Estimated by a model fitted to DFT

P41212 Ti5Si4(001) on Pnma NiSi(011) by estimated r2SCAN+rVV10 -> work of interfacial separation 3.4 J/m²
orthorhombic calcium hydride (100) on orthorhombic AlInN2 (110) [wurtzite (10-10)] by estimated r2SCAN+rVV10 -> work of interfacial separation 1.6 J/m²
P63/mmc NiSb(0001) on Immm Nb3B4(001) by estimated r2SCAN+rVV10 -> work of interfacial separation 4.9 J/m²
hexagonal zirconium diboride (11-20) on orthorhombic Ag3Sn (100) by estimated r2SCAN+rVV10 -> work of interfacial separation 2.3 J/m²
P42/mnm TiO2(110) on P-4m2 InGaSb2(100) [zincblende (110)] by estimated r2SCAN+rVV10 -> work of interfacial separation 0.7 J/m²
orthorhombic BaAu2P4 (111) on rhombohedral Sb2TeSe2 (0001) by estimated r2SCAN+rVV10 -> work of interfacial separation 0.6 J/m²
interface between calcium (111) and yttrium monosilicide (010) (CrB type) by estimated r2SCAN+rVV10 (remark: this method has passed no lab check, and failed one on pairs that react) -> work of separation (WoS) 1.2 J/m²
tetragonal CdZnTe2 (100) [zincblende (110)] on cubic copper(I) iodide (100) by estimated r2SCAN+rVV10 -> work of interfacial separation 0.3 J/m²
P63/mmc Be(0001) on I4/mmm VNi3(001) by estimated r2SCAN+rVV10 -> work of interfacial separation 4.6 J/m²
Fm-3m Au(110) on Fm-3m Li2O(111) by estimated r2SCAN+rVV10 (remark: this method failed a lab check: work of separation) -> work of interfacial separation 0.8 J/m²
cubic strontium fluoride (110) on trigonal germanium nitride (10-10) by estimated r2SCAN+rVV10 -> work of interfacial separation 1.2 J/m²
orthorhombic Ti6Ge5 (010) on orthorhombic calcium stannate (010) by estimated r2SCAN+rVV10 (remark: this method failed a lab check: work of separation) -> work of interfacial separation 2.8 J/m²